- Nb<sub>3</sub>Rh/InAlP<sub>2</sub>(110): ML-r²SCAN interface energy 0.38 J/m²
- Nb<sub>3</sub>Co in Pm-3n: ML-r²SCAN phonon-limited resistivity at 300 K 50 μΩ cm